Machine-learning estimates for known or invented materials (not simulated directly)

ML-DFT (r2SCAN) gives Pt2Mg2Au (space group I4/mmm) a ΔHf of -0.72 eV per atom.
ML-HSE06 + spin-orbit coupling gives In0.4375Ga0.5625Sb/In0.25Al0.75Sb, pseudomorphic on GaSb(001) (remark: this method failed a lab check) an Ev(In0.4375Ga0.5625Sb) - Ev(In0.25Al0.75Sb) of 0.38 eV.
ML-r2SCAN+rVV10 with HSE06 band edges predicts that a tetragonal InGaSb2 (112) [zincblende (110)]/cubic Bi4Si3O12 (110) heterostructure has an Ev(InGaSb2) - Ev(Bi4Si3O12) of 2.95 eV.
ML-DFT (r2SCAN) gives a (11-20) slab of rhombohedral FeIn4N5 (iron indium nitride) (space group R3m) a γ_surf of 1.45 J m⁻².
ML-DFT (r2SCAN) predicts that YNiPd2 (space group Cmcm) has a free-carrier plasma frequency of 3.44 eV.
ML-r2SCAN+rVV10 gives RbKSnSeS2 (space group P-1) a ΔHf of -1.08 eV per atom.
ML-DFT (r2SCAN) gives orthorhombic Y4SiSe3(201) (space group Cmmm) a WF of 2.89 eV.
an ML model of a dielectric-dependent hybrid + spin-orbit coupling gives PbTi0.25Ge0.75O3/CaHfO3 on BaHf0.25Sn0.75O3(001) (remark: this method failed a lab check) an Ev(PbTi0.25Ge0.75O3) - Ev(CaHfO3) of 1.13 eV.